Compound & Theory & Specific mass [g/cm3] \\
\hline
amorphous germanium-silicon-selenium-sulfur (26 at.% Ge, 10 at.% Si, 44 at.% Se and 20 at.% S) & an ML model of a learned potential & 3.48 \\